At the ML-DFT (r2SCAN) level, a-SiO₂/(Be,Ga)O_x/a-HfO₂ (Be:Ga = 75:25 in the interlayer) (remark: a learned potential made the glass; this method failed a lab check; the HfO2 is largely crystalline) shows a threshold voltage shift ΔV_th of 0.136 V.